All results below come from a machine-learned surrogate that estimates what the named method would give; none is a calculation or measurement. Some random noise has been added.

The predicted binding energy (neutral defects, isolated defects minus complex) for an interstitial nitrogen atom adjacent to nitrogen replacing germanium (N_i–N_Ge) in zinc-blende Si0.5Ge0.5 (atomically ordered alloy), using surrogate HSE06, is about 2.5 eV.
Based on surrogate HSE06, the interstitial binding energy (relative to the existing neutral cluster and a distant neutral interstitial, positive if bound) for a single zirconium interstitial trapped by the Al3V complex in Ge is estimated at about 2.00 eV.
With exchange and correlation described by surrogate r²SCAN, the interface segregation energy (referenced to the dopant inside the semiconductor, negative if the best interface site attracts it) for arsenic on a host lattice site at the interface that Ge(111) forms with TaGe2 (remark: an idealized interface) is -1.4 eV.
The interface segregation energy (lowest-energy interface site minus semiconductor bulk site) for zinc on the Si sublattice at the SiGe(100) face beneath a layer of alpha-FeSi2 (remark: an idealized interface), according to surrogate r²SCAN, is about -1.2 eV.
